Machine-learning estimates, not calculations

Within surrogate r²SCAN+rVV10, hexagonal YCu<sub>5</sub>(11-21) deposited on orthorhombic TaNi<sub>3</sub>(010) is found to have a W<sub>sep</sub> of 4.4 J m⁻².
hexagonal Hf(10-11) deposited on hexagonal NbN(10-10) was studied in surrogate r²SCAN+rVV10, where its W<sub>sep</sub> equals 4.2 J m⁻².